Estimates for ideal, clean interfaces

Ag(100) [Fm-3m]/HoMg(100) [Pm-3m] by estimated r²SCAN+rVV10 → work of separation 2.26 J/m²
ZnPtF6(01-12) [R-3]/CaTiO3(100) [Pnma] by estimated r²SCAN+rVV10 → work of separation 1.21 J/m²
V3B2(110) [P4/mbm]/BeS(110) [F-43m] by estimated r²SCAN+rVV10 (remark: this method failed a lab check: work of separation) → work of separation 2.45 J/m²
Ti3AlC(111) [Pm-3m]/Au(110) [Fm-3m] by estimated r²SCAN+rVV10 → work of separation 3.67 J/m²
R-3m KYS2(0001) on I222 Ag2BaSnS4(010) by estimated r²SCAN+rVV10 → work of separation 0.27 J/m²
Pd2Si(10-10) [P-62m]/ScB2(0001) [P6/mmm] by estimated r²SCAN+rVV10 → work of separation 3.8 J/m²
Cu(111) [Fm-3m]/Sr2Ru3O10(100) [C2/m] by estimated r²SCAN+rVV10 → work of separation 1.5 J/m²
FeP2(101) [Pnnm]/SrTiO3(100) [Pm-3m] by estimated r²SCAN+rVV10 → work of separation 1.8 J/m²
CoGe2(111) [Cmce]/Rh(100) [Fm-3m] by estimated r²SCAN+rVV10 → work of separation 4.48 J/m²
V(111) [Im-3m]/Ho(10-10) [P6_3/mmc] by estimated r²SCAN+rVV10 → work of separation 3.31 J/m²
GaP(110) [F-43m]/SiGe(110) [F-43m] by estimated r²SCAN+rVV10 → work of separation 2.6 J/m²
BaCl2(100) [Pnma]/BAs(100) [F-43m] by estimated r²SCAN+rVV10 → work of separation 0.7 J/m²